Properties predicted by machine learning for possibly hypothetical materials (not first-principles results):

crystal, method, remark, electron barrier [eV]
Fm-3m Ag(111) on P63/mmc MnTe(10-12), ML-r²SCAN+rVV10 with HSE06 band edges, this method failed a lab check, 0.63
hexagonal PtSn(10-11) on monoclinic Ga2O3(100), ML-r²SCAN+rVV10 with HSE06 band edges, this method failed a lab check, 0.51